# A fitted model's guesses for real and hypothetical materials

bilayer phosphorus (group 64); ML-r2SCAN+rVV10 (remark: this method failed a lab check); work of separation: 0.374 J/m^2
GeBi2S4 (2L); ML-r2SCAN+rVV10 (remark: this method failed a lab check); work of separation: 0.285 J/m^2
HfZrSe6 (2L); ML-r2SCAN+rVV10 (remark: this method failed a lab check); work of separation: 0.331 J/m^2
bilayer VAl2TeSe; ML-r2SCAN+rVV10 (remark: this method failed a lab check); work of separation: 0.282 J/m^2
InTe (2L); ML-r2SCAN+rVV10 (remark: this method failed a lab check); work of separation: 0.229 J/m^2
TaMn2Te3 (2L); ML-r2SCAN+rVV10 (remark: this method failed a lab check); work of separation: 0.333 J/m^2
MgCu3Cl2(OH)6 (2L); ML-r2SCAN+rVV10 (remark: this method failed a lab check); work of separation: 0.740 J/m^2
Nb2AgSe4 (2L); ML-r2SCAN+rVV10 (remark: this method failed a lab check); work of separation: 0.413 J/m^2